Estimates, from a fitted model

# ML-estimated bulk modulus K [GPa]; ML-estimated Young's modulus [gigapascals]; ML-estimated total thermal conductivity [W/(m K)]
CoCrO$_2$: 175 196 10.1
PbYO$_2$I: 47.0 59 1.45
Dy2La: 36.9 47.9 8.9
CsCuF$_3$: 30.2 43.5 1.28
F$_2$: 4.01 8.9 2.33
LuGa$_2$: 82 130 21.2
Ga$_9$In$_2$: 53 44.7 51
TiP$_{12}$Ru$_4$: 178 261 8.1